Estimates, from a fitted model

For each compound: ML-estimated elastic constant c44 [GPa]; ML-estimated Debye characteristic temperature [K]
Ge3As4, 38 276
KCaF3 (potassium calcium trifluoride), 21 419
LiCdF3 (Pm-3m), 23 360
Tm2Mg2S5, 34 309
S0.46W0.54, 52 276
Rb2SCl6, 9 177
INi3, 24 233
Mn6Sn6Pt, 48 290